Crystal, Theory, Remark, W_sep [J m⁻²]
cubic CaO(100) deposited on tetragonal CuGaS2(101), ML-r²SCAN+rVV10, this method failed a lab check, 0.6